# Surrogate-model predictions for materials that may not exist (not first-principles results)

crystal, space group, theory, hole effective mass [m0]
SnH₂F₂, P2₁, ML-r2SCAN+rVV10, 1.41
Rb₄SrCd₃F₁₂, Im3̄m, ML-DFT-r2SCAN, 1.18
Cs₂Ca₂Hf₂S₂O₁₃, P1̄, ML-DFT-r2SCAN, 13.3
CdSb(BF₄)F₆, P2₁/c, ML-DFT-r2SCAN, 22.3
SrZnF₆, P1̄, ML-DFT-r2SCAN, 3.7
K₄Na₂Zr₃Sc₆S₁₈, Cm, ML-r2SCAN+rVV10, 0.94
MnSi4C6N14, P-3, ML-DFT-r2SCAN, 6.5
Na₂CoFe₂(PO₄)₃, C2/c, ML-r2SCAN+U, 17.2